CsHgSrF6 in C2 by ML-r²SCAN -> m_h* (DOS) 15.0 m₀
Al2NbPd6 in P4_2/mnm, No. 136 by ML-r²SCAN -> predicted fundamental gap including spin–orbit effects 0.00 eV
MoPPt4 in Cmcm, No. 63 by ML-r²SCAN -> calculated density 16.5 g cm⁻³
Cu6Ir16La6Ni3Zn4 in Amm2, No. 38 by ML-r²SCAN -> interband imaginary permittivity ε″ at 3 eV 14.5
BaS5Sb10Sc10Sr4Zr10 in I4/m, No. 87 by ML-r²SCAN -> volume 24.3 Å^3/atom
cubic NbN(100) on HfO2(010) [Pbca] by ML-r2SCAN+rVV10 -> shortest interfacial contact distance 2.06 Å
Ga2LaLiRu in P4/nmm, No. 129 by ML-r²SCAN -> lowest volume plasmon energy E_p 13.1 eV
BaInAu in P4/nmm by ML-r2SCAN+rVV10 -> total magnetic moment per atom 0.000 Bohr magnetons per atom
Ca4Pd10Sr9 in Pm-3m, No. 221 by ML-r²SCAN -> ρ_0 × λ 37.9 ×10⁻¹⁶ Ω m²
Ir4RhSc5 in P4/mmm, No. 123 by ML-r²SCAN -> reflectance dip wavelength 410 nm
GdAlF6 in Fm-3m by ML-r2SCAN shifted to the HSE06 gap -> direct optical absorption onset E_onset at 1 μm⁻¹ 9.38 eV
Zr3Ti9Co32MoIr3 in Fm-3m by ML-GGA-PBEsol -> Young's modulus (Y) 262 GPa
Au2GeHgS4 in I-42m, No. 121, 300 K by ML-r²SCAN -> median MFP of heat-carrying phonons 3.7 nm
IrLiO11Pr4S3Zr3 in Cmmm, No. 65 by ML-r2SCAN+U (remark: 4f moments left out) -> lowest energy among non-FM spin configurations, referenced to FM -11 meV per magnetic atom
CaCu8Ni6 in R-3, No. 148 by ML-r²SCAN -> product of resistivity and electron mean free path along the least favourable axis 15.6 ×10⁻¹⁶ Ω m²
La2MnO6Zr in P2_1/c, No. 14 by ML-r2SCAN+U -> density-of-states mass of conduction electrons 5.4 m₀
BaO8S2Zn in P-3, No. 147 by ML-r²SCAN -> rate of change of the band gap with pressure 90 meV/GPa
MoCrNi in Amm2 by ML-r²SCAN -> calculated density 9.01 g cm⁻³
AsCdPSi in I2_12_12_1, No. 24, H in an interstitial position (H_i), Δμ at the growth limit of lowest defect ΔH_f by ML-r2SCAN with HSE06 band edges (remark: further charges may be stable) -> formation energy at the VBM for charge state -1 2.94 eV
GaGeNaPd4Sn5 in P-4, No. 81 by ML-r²SCAN -> calculated density 7.72 g cm⁻³
Ca3Al3Cu2Bi3Au in P42/mmc by ML-r²SCAN -> absorption cross section per unit volume of a small sphere in water from 700 to 1350 nm 5.06 μm²/μm³
Bi2Hf7Sb2 in Imm2, No. 44 by ML-r²SCAN -> product of resistivity and electron mean free path along the least favourable axis 45.1 ×10⁻¹⁶ Ω m²
Hf4Pd45Ti6Zn5 in P4/mmm, No. 123 by ML-r²SCAN -> max. plasma freq. 3.36 eV
C6H10Bi8O8Zn3 in P2_1/c, No. 14 by ML-r2SCAN+rVV10 -> density-of-states mass of conduction electrons 1.22 m₀
As3Co24MoNb4 in P-6m2, No. 187 by ML-r²SCAN -> absorption cross section per unit volume of a small sphere in water from 400 to 700 nm 8.74 μm²/μm³
Nb3VO7 in C2 by ML-r2SCAN+U shifted to the HSE06 gap -> direct absorption coefficient at 589 nm 23.9 per μm
RaCeO3 in Imma by ML-r²SCAN -> binding energy E_pol of a hole polaron 192 meV
LiBSeSO6 in P-1 by ML-r2SCAN + spin-orbit coupling -> valence-band spin splitting 0.00 meV
CaIr4Sn4Y in Cm, No. 8 by ML-r²SCAN -> total magnetic moment per atom 0.000 Bohr magnetons per atom
AlO6TaTi in P2_12_12, No. 18 by ML-r²SCAN -> polaron-renormalized electron effective mass 8.5 m₀
F4InSb in Pmn2_1, No. 31 by ML-HSE -> real part of the refractive index 1.78
Ca2Mn2Rh3B4 in P1 by ML-r²SCAN -> absorption cross section per unit volume of a small sphere in water from 700 to 1350 nm 5.65 μm²/μm³